These calculated values have been blurred a little, so none is exact.

Q: What is the approximate DFT (r2SCAN) activation energy of diffusion for migration of the Pd_Nb–Vac_Nb pair in niobium? A: 4.06 eV.
Q: What is the approximate DFT (r2SCAN) energy at the Sb site in the seventh atomic layer of GaSb relative to the main interface site for C substituting for Sb at the InAs/GaSb(001) heterointerface (1.33 × 10¹⁴ atoms per square centimeter)? A: 0.10 eV.
Note that the approximate DFT (r2SCAN) E(+1/-1) - E_VBM for the hydrogen–vacancy complex (H_i–Vac_Te) in cadmium telluride is about 1.39 eV.
In this work, the substitutional impurity energy in the bulk of the silicon, referenced to the principal interfacial site for beryllium substituted for germanium or silicon at the interface of Si0.5Ge0.5 grown on Si(111) (1.95 × 10¹⁴ atoms per square centimeter) (remark: the alloy is an ordered stand-in) at the approximate hybrid DFT (HSE06) level is 0.62 eV.
Approximate DFT (r2SCAN) shift in band alignment of GaAs with respect to germanium for O as an interstitial at the interface of GaAs on Ge(001) (0.78×10¹⁴ per cm²) (remark: a nearly equal site gives another shift): about 0.04 eV.
Our approximate HSE06 with spin–orbit coupling estimate of the valence-band offset (AlN minus In0.125Al0.75Ga0.125N) for an aluminum nitride/In0.125Al0.75Ga0.125N heterostructure, pseudomorphic on In0.0625Al0.9375N(0001) (remark: this method failed a lab check: barrier for holes) is about -0.65 eV.
We report the approximate r2SCAN (Ansatz, on a learned potential's structure, mesh ang: 32) E_seg per defect for a Σ = 7 (123) CSL boundary in molybdenum with its crowded site vacant in a 2-fold cell as -1.88 eV.
For an AlGaSb (Al fraction 0.25)/Cd0.375Mg0.625S0.0625Se0.6875Te0.25 heterostructure, pseudomorphic on GaSb(110), the valence-band offset (Al0.25Ga0.75Sb minus Cd0.375Mg0.625S0.0625Se0.6875Te0.25) expected from approximate HSE06 with spin–orbit coupling is 1.28 eV.
In approximate DFT (r2SCAN), the impurity segregation energy (interface minus bulk InP) associated with Sn_Ga or Sn_In at the In0.5Ga0.5As/InP(001) interface (1.43 × 10¹⁴ atoms per square centimeter) is about -0.21 eV.
Checked the approximate DFT (r2SCAN) impurity segregation energy (interface minus bulk Si0.75Ge0.25) for Be in place of Ge or Si at the interface of Si0.75Ge0.25 on Si(001) (1.69×10¹⁴ per cm²) (remark: the alloy is an ordered stand-in) and got about 0.09 eV.
This section concerns the lanthanum–carbon complex (La_Hf–C_O) in ferroelectric orthorhombic hafnium oxide, whose lowest total energy found for defects 4.16 Å apart minus that of the nearest pair in the -3 charge state in approximate DFT (r2SCAN) is -0.8 eV.
Approximate hybrid DFT (HSE06) puts the binding energy (positive means attraction) for Fermi level at the conduction band minimum for Al on Ga's site next to Al on Ga's site in wurtzite GaN (P63mc) at about -0.13 eV.
The approximate hybrid DFT (HSE06) functional places the metastable E_CBM - E(0/-1) for the hydrogen–vacancy complex (H_i–Vac_N) in disilicon dinitride oxide (Cmc2_1, #36) (remark: v_N–H_i(0) can rearrange into a lower defect; v_N–H_i can rearrange into a lower defect) at about 1.49 eV.
